Values estimated by a neural network for known or invented materials (not first-principles results):

[ML-r2SCAN] Sc-Ta-Zn-W compound ScTa6Zn2W (P21/m): shear modulus = 58 GPa
[ML-r²SCAN+rVV10] KAlF4(001) grown on MgSiAs2(100) (remark: this method failed a lab check): work of separation = 0.13 J/m²
[ML-r2SCAN] U3CrB7 (Cmcm): ΔH_f = -0.55 eV atom⁻¹
[ML-r²SCAN+rVV10 with HSE06 band edges] Zr(0001)/BaO(001) interface: electron barrier height = -0.04 eV